Estimated by a model fitted to DFT

surrogate r2SCAN+rVV10 gives the tetragonal Ni3P (100)/orthorhombic BaPd (010) interface an ideal work of separation of 2 J/m2.

surrogate r2SCAN+rVV10 gives the rhombohedral As (0001)/orthorhombic FeAl6 (111) interface an ideal work of separation of 0.94 J/m2.

surrogate r2SCAN+rVV10 predicts that the cubic ScPd3 (111)/trigonal ZrS2 (0001) interface (remark: this method failed a lab check: work of separation) has an ideal work of separation of 1.37 J/m2.

surrogate r2SCAN+rVV10 gives the body-centered cubic W (110)/rhombohedral RbHoSe2 (0001) interface (remark: this method failed a lab check: work of separation) an ideal work of separation of 0.33 J/m2.